Estimates, from a fitted model

For each compound: ML-estimated Young modulus [gigapascals]; ML-estimated formation enthalpy [eV/atom]; ML-estimated bulk modulus [GPa]; ML-estimated volume per atom [Å³]; ML-estimated highest phonon frequency [cm⁻¹]
Sr₃PN is 95, -1.03, 56, 25, 358
Y₀.₇₆Ho₂.₂₄AsO₇ (space group C222₁) is 180, -3.29, 149, 13.1, 871
Ir₂AlC is 244, -0.35, 272, 12.1, 593
Rh₀.₉₄Fe₀.₀₆ is 350, 0.01, 261, 13.7, 239
Zn₁.₃₆₅Cu₁.₃₆₅Al₀.₁₈N₂ is 130, -0.02, 133, 11.8, 760
Ti₀.₆Ta₀.₄C₀.₉₉₄ is 517, -0.94, 278, 10.6, 702
Y₂SrAl₂O₇ is 264, -3.65, 176, 11.3, 750
Sc₁.₂₉Yb₀.₇₁Si₂O₇ (space group C2/m) is 204, -3.52, 161, 11.9, 1093